Estimates for ideal, clean interfaces

[estimated r2SCAN+rVV10] NbO(110) on top of FeAl₃Si₂(001): W_sep = 2.4 J/m2